SrCaLaBiO6 [P21], (001) surface by ML-r2SCAN+rVV10 -> ionization potential 4.7 eV
BeAlBiSe [R3m, no. 160], T = 300 K by ML-r2SCAN+rVV10 -> monoisotopic lattice thermal conductivity 22 W/m·K
ScRh/AlGaN₂(000-1) by ML-r2SCAN with HSE06 band edges (remark: this method failed a lab check) -> Schottky barrier Φn 1.7 eV
ZnₓCd₁₋ₓSe (x = 0.6875)/Zn₀.₈₁₂₅Cd₀.₁₈₇₅Se₀.₅₆₂₅Te₀.₄₃₇₅ interface on a (001) GaAs₀.₃₁₂₅Sb₀.₆₈₇₅ substrate by ML-HSE06 + spin-orbit coupling (remark: this method failed a lab check) -> CBO (Zn₀.₈₁₂₅Cd₀.₁₈₇₅Se₀.₅₆₂₅Te₀.₄₃₇₅ relative to Zn₀.₆₈₇₅Cd₀.₃₁₂₅Se) 0.4 eV